Learned estimates of DFT results (not first-principles results):

ML-r2SCAN run on Ca₂PdZn₂ in Immm finished: max. plasma freq. = 5.8 eV
ML-r2SCAN run on LaAgSn in P6₃mc finished: max. plasma freq. = 1.1 eV
ML-r2SCAN run on Ge5WGa4 in P4/mmm finished: max. plasma freq. = 5.6 eV
ML-r2SCAN run on Hf₂TiNiPt₂In₃ in Amm2 finished: max. plasma freq. = 4.3 eV
ML-r2SCAN run on Hf10ZnB16Mo in P4/mmm finished: max. plasma freq. = 3.7 eV
ML-r2SCAN run on Y₂Mg₁₀NiPd in P4/mmm finished: max. plasma freq. = 4.4 eV
ML-r2SCAN run on Zr8IrBi2 in C2/m finished: max. plasma freq. = 2.7 eV
ML-r2SCAN run on ordered CaPt₂Ga₁.₅Al₀.₅ in P-3m1 finished: max. plasma freq. = 5.2 eV
ML-r2SCAN run on Zn₇SnSe₂ in I4/mmm finished: max. plasma freq. = 5.3 eV
ML-r2SCAN run on Y₂FeSi₂ in C2/m finished: max. plasma freq. = 1.3 eV
ML-r2SCAN run on Hf₂Cu in Cmcm finished: max. plasma freq. = 3.9 eV
ML-r2SCAN run on Ba8RuSr2 in Cm finished: max. plasma freq. = 1.4 eV
ML-r2SCAN run on La₂Ti₂In₁₅ in R-3m finished: max. plasma freq. = 2.9 eV
ML-r2SCAN run on V6MoZn in I4/mmm finished: max. plasma freq. = 3.6 eV
ML-r2SCAN run on Ti5VCrBi in Amm2 finished: max. plasma freq. = 1.9 eV
ML-r2SCAN run on Hf4VN4 in I4/m finished: max. plasma freq. = 3.4 eV
ML-r2SCAN run on MgHf₂In₃ in Cmmm finished: max. plasma freq. = 4.9 eV
ML-r2SCAN run on SiCuNi₂ in Pnma finished: max. plasma freq. = 4.8 eV
ML-r2SCAN run on Sr2CuPt2 in Immm finished: max. plasma freq. = 4.8 eV
ML-r2SCAN run on Co₂InB in Imm2 finished: max. plasma freq. = 3.5 eV
ML-r2SCAN run on Ca₃Zn₂Ni₇ in R-3m finished: max. plasma freq. = 3.1 eV
ML-r2SCAN run on RhCu₃Sn₂ in Pmc2₁ finished: max. plasma freq. = 5.3 eV
ML-r2SCAN+rVV10 run on AuGeAl in C2 finished: max. plasma freq. = 4.6 eV
ML-r2SCAN run on La8B2Si in C2/m finished: max. plasma freq. = 2.4 eV
ML-r2SCAN run on Te₂Ni₇ in C2/m finished: max. plasma freq. = 3.4 eV
ML-r2SCAN run on Sn₄AlCu in P4/mcc finished: max. plasma freq. = 7.1 eV
ML-r2SCAN run on Zr₃Au₄Ge₄ in Pm finished: max. plasma freq. = 1.5 eV
ML-r2SCAN run on YZn₁₁Rh in C2/m finished: max. plasma freq. = 5.2 eV
ML-r2SCAN run on Sr₇Zn₂₁TeIr₈ in Pm finished: max. plasma freq. = 3.6 eV
ML-r2SCAN run on AgNi4Au in Pmmm finished: max. plasma freq. = 5.8 eV
ML-r2SCAN run on La₄GeS₃ in I-42m finished: max. plasma freq. = 3.8 eV
ML-r2SCAN run on In₄GeBi in Pmmn finished: max. plasma freq. = 6.2 eV